Neural-network predictions for real and hypothetical materials (not simulated directly):

When CsSi₆ in Cmcm is calculated with ML-r²SCAN, the spectral reflectance R(λ) at 633 nm is 27.3 %.

When Sc3OP in Cmcm is calculated with ML-r²SCAN, the spectral reflectance R(λ) at 633 nm is 41.8 %.